Rough figures, taken from calculations and perturbed at random

hexagonal lanthanum sesquioxide, Si_{La}-Oᵢ
functional: approximate HSE06
remark: the host may rearrange around Si_La–O_i(-3)
(-/3-) defect level above the top of the valence band: 5.05 eV

monoclinic hafnium(IV) oxide in #14, Ca_{Hf}-Lu_{Hf}
functional: approximate HSE06
remark: the host may rearrange around Ca_Hf–Lu_Hf(+1); the host may rearrange around Ca_Hf–Lu_Hf(0)
(+/0) defect level above the top of the valence band: 0.12 eV

4H-carborundum, P_{C}-V_{Si}
functional: approximate HSE06
remark: P_C–v_Si(-1) can rearrange into a lower defect; P_C–v_Si can rearrange into a lower defect
(-/2-) defect level above the top of the valence band: 2.26 eV

monoclinic gallium sesquioxide, S_{O}-Hᵢ
functional: approximate HSE06
remark: S_O–H_i(+5) may not be converged; the host may rearrange around S_O–H_i(+5)
(5+/3+) defect level above the top of the valence band: 1.02 eV

cubic gallium monoarsenide, Zn_{Ga}-V_{Ga}
functional: approximate HSE06
remark: Zn_Ga–v_Ga can rearrange into a lower defect
(2-/3-) defect level above the top of the valence band: 0.65 eV

alpha-Al2O3 in R-3c, Y on Al's site next to a vacancy of Al
functional: approximate HSE06
remark: the host may rearrange around Y_Al–v_Al(+3); Y_Al–v_Al(+2) can rearrange into a lower defect; the host may rearrange around Y_Al–v_Al(+2); Y_Al–v_Al can rearrange into a lower defect
(3+/2+) defect level above the top of the valence band: 0.74 eV

monoclinic zirconium(IV) oxide in #14, Sc_{Zr}-V_{O}
functional: approximate HSE06
(2+/+) defect level above the top of the valence band: 0.14 eV

ordered Hf₀.₅Zr₀.₅O₂ in #7, Ti_{Hf}-Hᵢ, ordered alloy
functional: approximate HSE06
(+/0) defect level above the top of the valence band: 3.21 eV